# Approximate values from a learned model for real and hypothetical materials

1. orthorhombic Pd₂B(101)/tetragonal CuInSe₂(101) interface: ML-r2SCAN+rVV10 (remark: this method failed a lab check) work of separation W_sep 1.34 J m-2
2. AgMg(110)/aluminium diboride-type YB₂(101̄1): ML-r2SCAN+rVV10 (remark: this method failed a lab check) work of separation W_sep 1.93 J m-2
3. YbCo₂GeB₄N (Cmmm): ML-GGA-PBEsol bulk resistivity at room temperature 33.9 μΩ cm
4. (SiO₂)₀.₆₉(SrO)₀.₃₁ glass: ML-r2SCAN meta-GGA (remark: a learned potential made the glass) estimated band gap including tail states 4.31 eV
5. Mn₂Ti₃SiO₁₂ (Cmmm): ML-r2SCAN+U, with PBEsol+U's ε∞ static dielectric constant ε0 50.6
6. C₆H₆O₆U (Pnnm): ML-r2SCAN+rVV10 hole eff. mass 5.6 mₑ
7. Hf in the Ni matrix (T = 650 K): ML-r2SCAN meta-GGA ΔG_seg (bulk → GB) -0.89 eV
8. crystalline W3TiN4 on amorphous Al2O3: ML-r2SCAN meta-GGA (remark: a learned potential made the glass) work of separation W_sep without relaxation 1.25 J m-2
9. Mo(110)/BaO-terminated cubic perovskite-type BaSnO₃(001): ML-r2SCAN+rVV10 (remark: this method failed a lab check) work of separation W_sep 0.95 J m-2
10. Pb₂PdBr₆ (P4₂/mmc): ML-r2SCAN+rVV10 estimated band gap Eg 1.01 eV
11. GaNi2BiO6 (P63/mmc): ML-HSEsol static dielectric constant ε0 12.2
12. KLiGd2O4 (Cmcm): ML-r2SCAN meta-GGA me* 0.99 mₑ
13. Ir3Pt4 (Immm): ML-r2SCAN meta-GGA bulk modulus B 309 GPa
14. amorphous SiO₂/HfO₂ with a mixed-oxide dipole layer (50% Dy, 50% Zr): ML-r2SCAN meta-GGA (remark: a learned potential made the glass; this method failed a lab check; the HfO2 is largely crystalline) threshold voltage shift -0.233 V
15. Pb(111)/Sr-terminated orthorhombic perovskite-type SrHfO₃(010): ML-r2SCAN+rVV10 with HSE06 band edges Schottky barrier to the conduction band 2.75 eV
16. pyrite CuS₂(100)/cubic BaSnO₃(100) interface: ML-r2SCAN+rVV10 with HSE06 band edges (remark: this method failed a lab check) Schottky barrier to the conduction band 1.37 eV
17. AuCuBeSiTe₄ (I4̄), Liᵢ: an ML model of the study of a defect (r2SCAN, against HSE06's band edges) (remark: further charges may be stable) formation energy of the defect with the Fermi level at mid-gap, under growth conditions that favour it 1.19 eV
18. RuSSe (100) surface (P2₁3): ML-r2SCAN meta-GGA ionisation energy 5.11 eV
19. interface between VN and BeTe(110): ML-r2SCAN meta-GGA interfacial energy 0.88 J m-2
20. amorphous In78N13Mg9 oxide: ML-r2SCAN+rVV10 (remark: a learned potential made the glass) mass density 6.36 g cm⁻³
21. Y(0001)/M′-fergusonite-type YTaO₄(1̄11): ML-r2SCAN+rVV10 (remark: this method failed a lab check) work of separation W_sep 1.91 J m-2
22. GaN covered by a-Sr₀.₉Hf₀.₁O₁.₁: ML-r2SCAN with hybrid band edges (remark: a learned potential made the glass; this method failed a lab check) electron injection barrier 1.20 eV
23. ML MoSSe (Se side down) on a Sb(0001) electrode: ML-r2SCAN+rVV10 ideal work of separation (unrelaxed) 0.24 J m-2
24. In0.3125Al0.6875P/In0.1875Al0.4375Ga0.375P on GaAs(110): ML-HSE06 + SOC (remark: this method failed a lab check) Ev(In₀.₃₁₂₅Al₀.₆₈₇₅P) - Ev(In₀.₁₈₇₅Al₀.₄₃₇₅Ga₀.₃₇₅P) -0.17 eV
25. InGaSb₂ covered by a-Sc₀.₈B₀.₂O₁.₅: ML-r2SCAN with hybrid band edges (remark: a learned potential made the glass; this method failed a lab check) electron injection barrier 3.16 eV
26. monoclinic BaTi₂O₅(101̄)/cubic ZnSe(110) interface: ML-r2SCAN+rVV10 (remark: this method failed a lab check) work of separation W_sep 0.79 J m-2
27. a-ZrO₂–largely disordered LaZr interface, with 7 interfacial O atoms per nm²: ML-r2SCAN meta-GGA (remark: a learned potential made the glass) work of separation W_sep without relaxation 3.91 J m-2
28. LiCuHgTeO₂F₁₂ (Cm): ML-r2SCAN+rVV10 estimated band gap Eg 1.20 eV
29. NaCl-type NdTe(100)/HfO₂(010) [Pbca] interface: ML-r2SCAN+rVV10 with HSE06 band edges (remark: this method failed a lab check; 4f levels left out) Schottky barrier to the conduction band 0.99 eV
30. amorphous Si32Ge15S53: an ML model of a learned potential mass density 2.11 g cm⁻³
31. Na₂CuNiF₆ (P2₁/c): ML-r2SCAN+U me* 9.7 mₑ
32. Zr (P6/mmm), dilute Ga solute: ML-r2SCAN meta-GGA ΔH_sol (elemental solute reference) -0.85 eV